Estimates, from a fitted model

For each compound: ML-estimated lattice constant a [Å]; ML-estimated hardness [GPa]; ML-estimated bulk modulus [GPa]
Mg3CrH3O3F3 (P63/m) = 6.103 4.62 77
Te3V3O (Fd-3m) = 9.51 3.97 61
Li3Cr2HO8 (No. 164) = 6.96 2.87 35.3
SrDy3AlO7 (No. 173) = 8.49 9.4 149
Li3GdAs2 (P-3m1) = 4.221 3.57 51
CeZn0.8P0.06Sb1.94 (P4/nmm) = 5.188 3.06 65
In0.99Bi0.01VO4 (No. 141) = 7.07 6.4 126
Hf2Pd0.4Cu0.6 (No. 139) = 3.329 3.77 128
Hf0.85Fe1.15O3 (R-3) = 6.084 8.1 160
LaPt4Mg12 (No. 204) = 9.89 4.09 67
Li3PdO (No. 221) = 4.250 3.36 69
As2NiSe (No. 129) = 4.724 3.93 77
Cr3N (No. 182) = 4.942 12.2 223
AgY3Cl10 (No. 225) = 10.95 1.14 30.1
GaNi2Br (Fm-3m) = 4.710 2.14 58
TbFeF6 (R-3) = 7.62 3.08 30.2
Sm3La13Ni4 (Pm-3n) = 9.80 1.39 34.2
DyNb12 (No. 139) = 5.533 1.89 156
Co2.82Mn0.15N0.95O0.07Zn1.01 (No. 221) = 3.966 7.1 191
Ca2.95Gd1.05Bi3 (No. 220) = 9.18 2.01 42.7
Pd2.852Au0.22Sn0.7888Ga0.1392 (No. 221) = 4.015 3.29 162
PbBi6S10 (No. 166) = 4.952 1.14 43.7
Lu2AlSbO7 (No. 227) = 9.99 16.1 201
Al0.95Ga0.05 (No. 225) = 6.40 1.57 76